| formula | method | remark | estimated Tauc-plot optical bandgap [eV] |
|---|---|---|---|
| amorphous Nb0.51Hf0.36Y0.13O2.19 | ML-r2SCAN with HSE06's shift | a learned potential made the glass; this method failed a lab check | 4.3 |
| amorphous Si0.66Al0.31Sr0.03OxNy (N/(N+O) = 0.5) | ML-r2SCAN with HSE06's shift | a learned potential made the glass; this method failed a lab check | 5.1 |